Q: What does ML-DFT (r2SCAN) give for Ag8 Al1 Ga7 O16 (space group P1)?
A: The shear modulus is 21.2 GPa.

Q: What does ML-r2SCAN+rVV10 with HSE06 band edges give for SrO (001) covered by Pd (001)?
A: The electron barrier is 2.67 eV.

Task: estimate the ML-r2SCAN+rVV10 result for Ca2CdBr6 (space group C2/m).
Answer: hole mass 1.77 m_e

Q: What does ML-r2SCAN+rVV10 with HSE06 band edges give for hexagonal Ta₂AlC (0001)/wurtz-stannite Cu₂MgSiS₄ (110) (remark: this method failed a lab check)?
A: The electron barrier is 1.63 eV.

Q: What does ML-r2SCAN+rVV10 with HSE06 band edges give for fcc Ag (110)/tetragonal HgCdTe₂ (001) [zincblende (100)] (remark: this method failed a lab check)?
A: The electron barrier is -0.21 eV.

Q: What does ML-HSE06 with spin–orbit coupling give for the interface of Al₀.₆₂₅Ga₀.₃₇₅As₀.₅Sb₀.₅ with InAs₀.₈₇₅P₀.₁₂₅, strained to Si₀.₀₃₁₂₅Ge₀.₉₆₈₇₅ (110) (remark: this method failed a lab check)?
A: The hole barrier from the first layer into the second is 0.05 eV.

Task: estimate the ML-r2SCAN with HSE06 band edges result for Zn_S in Bi4 S11 V2 (space group P1̄) (remark: further charges may be stable).
Answer: transition level above valence band (+1/0) 1.18 eV

Q: What does ML-DFT (r2SCAN) give for Ba1 Hg1 Te2 (space group I4̄2d)?
A: The estimated band gap is 1.00 eV.

Q: What does ML-DFT (r2SCAN) give for Ag2 Ba3 Pt7 (space group R3̄m)?
A: The bulk modulus is 118 GPa.

Q: What does ML-DFT (r2SCAN) give for Mo2 Te6 W1 (space group Cm)?
A: The shear modulus is 21.2 GPa.

Q: What does ML-r2SCAN+rVV10 with HSE06 band edges give for monolayer phosphorene on RuO2(110) (remark: this method failed a lab check)?
A: The electron barrier is 0.35 eV.

Q: What does ML-DFT (r2SCAN) give for the (110) surface of Hg3 O1 S2 (space group Cc)?
A: The surface energy is 0.20 J/m².